ML-r²SCAN+rVV10 gives rhodium ditelluride in P-3m1, No. 164 a longitudinal sound speed of 3.27 km/s.

ML-r²SCAN+rVV10 predicts that Al4Cd4Sb4S3O in P-1, No. 2 has a bulk over shear modulus of 2.52.

ML-r²SCAN+rVV10 predicts that Be6GeO8 in Fm-3m has a Young's modulus of 352 GPa.

ML-r²SCAN+U shifted to the HSE06 gap gives TiMnSiSn3O12 in C2, No. 5 a refractive index at long wavelengths of 2.14.